ML-r2SCAN+rVV10 gives amorphous 82ZnO·18SnO2 (remark: a learned potential made the glass) a Young's modulus E of 101 GPa.

ML-HSE06 predicts that Mn13B4Sb2Si2O28 (C2/m) has an ion-clamped dielectric constant of 3.44.

ML-HSE06 with spin–orbit coupling predicts that MgS0.4375Te0.5625/InAs on InP(001) (remark: this method failed a lab check) has a CBM of InAs relative to MgS0.4375Te0.5625 of -1.47 eV.

ML-r2SCAN+rVV10 with HSE06 band edges predicts that rhombohedral CuAlO2(01-12) deposited on cubic Xe(110) has a VBM of CuAlO2 relative to Xe of 2.45 eV.

ML-r2SCAN+rVV10 with HSE06 band edges gives CaHF(001) (P4/nmm) deposited on orthorhombic YCuS2(100), lattice match 2 a VBM of CaHF relative to YCuS2 of -1.41 eV.

ML-r²SCAN predicts that Pm3TmZr5Mn4Co (P4/mmm) (remark: 4f levels left out) has a predicted energy band gap of 0.00 eV.

ML-HSE06+D3 gives the magnesium gallium telluride MgGa2Te4 (P-3m1) a predicted energy band gap of 0.65 eV.

ML-r²SCAN gives the Ag-Al compound Ag7Al (Fm-3m) an ωp of 7.47 eV.

ML-r²SCAN gives calcium fluoride (CaF2) (P42/mnm) (300 K) a phonon thermal conductivity of the isotopically pure crystal of 7.8 W/m-K.

ML-r²SCAN gives VPt3 on InP(001) a γ_int of 0.32 J/m2.

ML-r²SCAN gives the (10-14) surface plane of zirconium magnesium nitride Zr2MgN (R-3m) a vacuum work function of 3.55 eV.

ML-r²SCAN predicts that the scandium gallium silicide Sc6Ga2Si (P-62m) has a compression modulus of 78 GPa.